Machine-learning estimates, not calculations

At the estimated r²SCAN+rVV10 level, the Co₃O₄(100)/OsP₂(101) interface shows a work of separation (WoS) of 2.7 J m⁻².

At the estimated r²SCAN+rVV10 level, the SiC₂N₄(100)/LuN(100) interface shows a work of separation (WoS) of 1 J m⁻².